Machine-learning estimates, not calculations

Compound  Functional  Separation work [J/m^2]
CdSnAs2 (110) (I-42d)/AlSb (110) (F-43m)  ML-estimated r2SCAN+rVV10  1.5